Read every value below as a machine-learned estimate of what the stated method would give, not as a calculation or measurement. Some random noise has been added.

Within ML-estimated r2SCAN, the dopant segregation energy (best interface site relative to the semiconductor interior, negative if the interface is preferred) for a single Au interstitial at the junction of Mo and SiGe(001) (remark: an idealized interface) comes to -2.8 eV.
Next is an interstitial Ru atom in the first coordination shell of the S_i defect in SnO (P4/nmm) (remark: all defects neutral), where ML-estimated HSE06 puts the pair binding energy at 1.1 eV.
We consider the Re-on-Sc substitution paired with one O atom in an interstitial position at nearest-neighbour distance in Sc2O3 (Ia-3), for which the ML-estimated HSE06 pairing energy (isolated neutral defects minus neutral pair, positive if bound) is about 2.6 eV.
Our ML-estimated r2SCAN estimate of the dopant segregation energy for a single Li interstitial at the interface that Si(110) forms with VSi2 (remark: an idealized interface) is -0.98 eV.
For the binding energy (cost of moving the two defects far apart, all species neutral) for one Ni atom in place of a host W atom immediately neighbouring a single Bi atom replacing W in monolayer WS2, the ML-estimated HSE06 value is 1.5 eV.
The short answer is that the ML-estimated r2SCAN best-site segregation energy (interface minus semiconductor interior) for an interstitial W atom in the interfacial region of amorphous Hf0.7Al0.3O1.59N0.18/SiGe(001) (remark: an idealized interface; a learned potential made the glass) is 0.39 eV.
The separation energy per unit area (after relaxation, impurity kept on the side that minimizes the energy) obtained with ML-estimated r2SCAN+rVV10 for Co(0001) on lithiophosphate-type Li3PO4(110) with C at a dose of 1.3e15 cm^-2 between them (remark: this method failed a lab check: a work of adhesion's change between two substrates) is about 0.5 J/m².
The ML-estimated HSE06 value of the pair binding energy (neutral charge states, negative if unbound) for interstitial Nb adjacent to Mn on a host lattice site in Ge (Fd-3m) is 2.9 eV.
[ML-estimated HSE06] The binding energy (drop in energy from two distant neutral defects to one neutral pair) for P substituting for Se and Si on the Mo sublattice in adjacent positions in the monolayer MoSe2 lattice is about 1.0 eV.
Applied to the Mg(0001)-on-Ti2N(111) (anti-rutile structure) interface carrying Cl at an areal density of 7.8 nm^-2 (remark: not checked against measurements), ML-estimated r2SCAN gives the work of separation (relaxed separated slabs minus the joined interface, per unit area, with the impurity on its preferred side) as 0.4 J/m2.
For a single W interstitial at the interface of SiGe(001) with an overlayer of YGe (remark: an idealized interface), the bulk-to-interface segregation energy expected from ML-estimated r2SCAN is -2.21 eV.
The neutral-state binding energy that ML-estimated HSE06 assigns to the 1NN complex of the Cl-on-S substitution with a single Si atom replacing Mo in monolayer MoS2 is about 2.6 eV.
Within the ML-estimated HSE06 approximation, the pair binding energy (energy of the isolated neutral defects minus that of the neutral pair) for a defect pair in germanium with the B-on-Ge substitution next to substitutional Al takes the value about 0.21 eV.
The ML-estimated HSE06 number for the neutral-pair binding energy of the Hf_Zr substitutional defect paired with the Bi_Zr substitutional defect at nearest-neighbour distance in zircon, ZrSiO4 is about 0.4 eV.
Property: binding energy (cost of moving the two defects far apart, all species neutral); system: one Mg atom in place of a host Si atom and the Ta_Ge substitutional defect on neighbouring sites in SiGe, ordered as zinc blende (the real alloy is random); ML-estimated HSE06 value: 2.0 eV.
If ML-estimated HSE06 is used for ZnSe containing C occupying one Se site and an extra Cr atom between lattice sites as nearest neighbours, the resulting neutral complex binding energy is 4.34 eV.
Next is an extra F atom between lattice sites at the boundary between Si(001) and a film of amorphous Al2Ti2O7 (remark: an idealized interface; a learned potential made the glass), where ML-estimated r2SCAN puts the interface segregation energy (lowest-energy interface site minus semiconductor bulk site) at about -1.4 eV.
